Estimates for ideal, clean interfaces

estimated r2SCAN+rVV10 predicts that Pm-3m Cu3Au(100) on P31c Si3N4(10-10) (remark: this method failed a lab check: work of separation) has a work of separation of 2.1 J/m².

estimated r2SCAN+rVV10 gives a film of cubic YB6(111) on hexagonal V2AlC(0001) a work of separation of 4.4 J/m².